Learned estimates of DFT results for real and hypothetical materials (not calculations).

crystal, symmetry, case, functional, remark, result
melt-quenched amorphous aluminum silicon barium oxynitride (Al0.74Si0.18Ba0.08O1.415N0.09), -, -, ML-r2SCAN with HSE06's shift, a learned potential made the glass; this method failed a lab check, estimated Tauc gap 5.63 eV
TlYP2S6, "P21, No. 4", S-on-Y antisite defect (S_Y), ML-HSE, further charges may be stable, transition level above valence band (+1/0) 0.85 eV
AuIr on amorphous ZrO2, -, -, ML-r²SCAN, a learned potential made the glass, unrelaxed work of separation 0.76 J/m²
melt-quenched amorphous lanthanum scandium oxynitride (La0.67Sc0.33ON0.333), -, -, ML-r2SCAN+rVV10, a learned potential made the glass, Young's modulus 86 GPa
P3221 SiO2(01-11) on R-3c GaF3(10-14), -, -, ML-r2SCAN+rVV10 with HSE06 band edges, -, valence offset (film less substrate) 2.71 eV
Y3Pt2Pd, "Cmmm, No. 65", -, ML-r²SCAN, -, estimated band gap 0.00 eV
melt-quenched amorphous Se0.84As0.16, -, -, ML-r2SCAN+D3, a learned potential made the glass, formation energy 0.05 eV/atom
(0001) Sc4CuPt2 surface, "R-3m, No. 166", -, "ML-BEEF-vdW, on RPBE's structures", -, adsorption energy of H by BEEF-vdW -0.49 eV